Read every value below as a machine-learned estimate of what the stated method would give, not as a calculation or measurement. Some random noise has been added.

For the interstitial-to-cluster binding energy of an interstitial W atom trapped by a single Si3V defect in Ge (remark: all defects neutral), ML-estimated HSE06 yields about 4.0 eV.
Going by ML-estimated HSE06, the incremental interstitial binding energy for an extra Ru atom between lattice sites added to a vacancy whose nearest neighbours include four Sb in Si (Fd-3m) (remark: all defects neutral) should be about 1.3 eV.
Based on ML-estimated HSE06, the binding energy (energy released when two neutral defects form a neutral pair) for W occupying one Si site adjacent to one W atom in place of a host Ge atom in SiGe is estimated at 1.3 eV.
ML-estimated HSE06 | substitutional Na on the Ge site directly beside a single Si vacancy in SiGe, ordered as zinc blende (the real alloy is random) | neutral-pair binding energy (positive when the pair is more stable than its separate neutral parts) | about 2.68 eV
The entry for the first-neighbour pair formed by the Bi-on-Si substitution and Pt occupying one Si site in SiGe, ordered as zinc blende (the real alloy is random) records the ML-estimated HSE06 neutral-state binding energy as about 1.2 eV.
Here the neutral binding energy (referenced to the two isolated neutral defects, positive if pairing is favoured) for a defect pair in Si (Fd-3m) with one Zn atom in an interstitial position next to Ag at an interstitial site is given by ML-estimated HSE06 as 0.89 eV.
System: the 1NN complex of an extra Mo atom between lattice sites with a single Na interstitial in silicon; functional: ML-estimated HSE06; pair binding energy (neutral charge states, negative if unbound): 1.2 eV.
Note on an interstitial Mn atom attached to a vacancy with one In on neighbouring lattice sites in germanium: trapping energy (energy released when the neutral cluster binds one more neutral interstitial) with ML-estimated HSE06 is 2.5 eV.
The ML-estimated HSE06 value of the stepwise interstitial binding energy for the O_i defect added to a dopant-vacancy complex of composition SV in Si (Fd-3m) (remark: all defects neutral) is 2.7 eV.
Turning to a defect pair in germanium with substitutional Cl on the Ge site next to the F_i defect (remark: all defects neutral), the ML-estimated HSE06 pairwise binding energy amounts to about 1.98 eV.
Q: What is the ML-estimated HSE06 total binding energy (energy released on assembling the neutral cluster from isolated neutral defects) for a single CBiV defect in germanium? A: 1.90 eV.
At the ML-estimated HSE06 level, the defect binding energy (pair and separate parts all uncharged, positive means bound) for the Al_Si substitutional defect paired with an extra N atom between lattice sites at nearest-neighbour distance in SiGe, ordered as zinc blende (the real alloy is random) is 1.04 eV.
Entry for SiGe (F-43m) containing P at a site normally held by Si and the Ag_Ge substitutional defect as nearest neighbours: ML-estimated HSE06 defect binding energy (pair and separate parts all uncharged, positive means bound) = 1.7 eV.
Our ML-estimated HSE06 estimate of the neutral-interstitial binding energy for the defect in silicon made by adding a single Al interstitial to the dopant-decorated vacancy Ge4V is 5.9 eV.
